compound & space group & system & theory & result \\
\hline
monoclinic NbRhO4 & P2/c & 300 K & ML-r2SCAN+U & isotopically pure lattice thermal conductivity 15.7 W/(m K) \\
monoclinic RuGdSr2O6 & C2/m & 300 K & ML-r2SCAN & isotopically pure lattice thermal conductivity 2.71 W/(m K) \\
trigonal SnLi2S2 & P-3m1 & temperature: 300 & ML-r2SCAN & mean lattice thermal conductivity with one isotope of each element at 300 K by the Boltzmann equation in r2SCAN 1.54 W/(m K) \\
CdTiO3 & R-3 & - & ML-r2SCAN+rVV10 & mean lattice thermal conductivity with one isotope of each element at 300 K by the Boltzmann equation in r2SCAN 6.7 W/(m K) \\
orthorhombic Ru3CaSr5H18 & Pbcm & temperature: 300 & ML-r2SCAN+rVV10 & mean lattice thermal conductivity with one isotope of each element at 300 K by the Boltzmann equation in r2SCAN 3.9 W/(m K) \\
monoclinic UBa2Cs3Te6 & C2/m & 300 K & ML-r2SCAN+rVV10 & isotopically pure lattice thermal conductivity 0.90 W/(m K) \\
monoclinic C7H4AgNO2S2 & P21/c & temperature: 300 & ML-r2SCAN & mean lattice thermal conductivity with one isotope of each element at 300 K by the Boltzmann equation in r2SCAN 0.84 W/(m K) \\
tetragonal AlCuTeO6 & P42nm & 300 K & ML-r2SCAN & isotopically pure lattice thermal conductivity 26.3 W/(m K) \\
triclinic Cu2LuDyO4 & P-1 & - & ML-r2SCAN & mean lattice thermal conductivity with one isotope of each element at 300 K by the Boltzmann equation in r2SCAN 8.3 W/(m K) \\
tetragonal InSb4F13 & I-4 & 300 K & ML-r2SCAN & isotopically pure lattice thermal conductivity 0.53 W/(m K) \\
monoclinic ordered Bi2Te2.5S0.5 & Cm & - & ML-r2SCAN+rVV10 & mean lattice thermal conductivity with one isotope of each element at 300 K by the Boltzmann equation in r2SCAN 1.16 W/(m K) \\
tetragonal PdDy2BaO5 & P4/mbm & 300 K & ML-r2SCAN & isotopically pure lattice thermal conductivity 3.23 W/(m K) \\
NiInS2 & I212121 & at 300 K & ML-r2SCAN & isotopically pure lattice thermal conductivity 2.52 W/(m K) \\
monoclinic Sc3BiO6 & P21/m & - & ML-r2SCAN & mean lattice thermal conductivity with one isotope of each element at 300 K by the Boltzmann equation in r2SCAN 2.67 W/(m K) \\
triclinic Y2Si4N7 & P1 & - & ML-r2SCAN & mean lattice thermal conductivity with one isotope of each element at 300 K by the Boltzmann equation in r2SCAN 5.9 W/(m K) \\
tetragonal SnCa4O5 & P4/n & - & ML-r2SCAN+rVV10 & mean lattice thermal conductivity with one isotope of each element at 300 K by the Boltzmann equation in r2SCAN 5.2 W/(m K) \\